Calculated results with some random noise added

| crystal | case | functional | remark | result |
|---|---|---|---|---|
| 2H-aluminium nitride | Li_Al–H_i pair | approximate HSE06 | - | binding energy ((Li_Al–H_i)[3−] from Li_Al[2−] + H_i[−], positive = bound) -1.27 eV |
| rutile germanium(IV) oxide | vacancy-assisted diffusion of substitutional Y on Ge sites, q = -5 | approximate r²SCAN | The guest and the vacancy have formal charges of one sign, so they may repel, and be kept together only by the definition | ΔE_m for migration in the (1 1 0) plane 2.54 eV |